Surrogate-model predictions

surrogate HSE06 run on monoclinic ZrO2 in P21/c, first-neighbour pair formed by the Ta-on-Zr substitution and one Be atom in place of a host Zr atom finished: binding energy (attraction positive) for Be_Zr(0) + Ta_Zr(+1) → Be_Zr–Ta_Zr(+1) = 0.25 eV
ML-predicted HSE run on 4H-silicon carbide, pair made of a substitutional titanium impurity at the silicon site and a substitutional vanadium impurity at the silicon site finished: binding energy of the complex (> 0 is attractive) for Ti(Si)^0 + vanadium(Si)^+ -> (Ti(Si)–vanadium(Si))^+ = 0.19 eV
surrogate HSE06 run on bixbyite In2O3, C_O-Fe_i complex (remark: shallow levels aren't counted) finished: location of ε(+6/+4) above the valence band edge = 1.19 eV
surrogate HSE06 run on HfZrO4 in Pc, complex of an extra, interstitial Cr atom and an O interstitial, an ordered alloy finished: pair binding energy (Cr_i(0) + O_i(-2) → Cr_i–O_i(-2)) = 0.46 eV